interface between Hf₃Rh₅ and 3C-SiC(100) | ML-r2SCAN with HSE06 band edges (remark: this method failed a lab check) | electron barrier: 0.7 eV
interface between NbNi₃ and InAlP₂(001) | ML-r2SCAN with HSE06 band edges (remark: this method failed a lab check) | electron barrier: 1.1 eV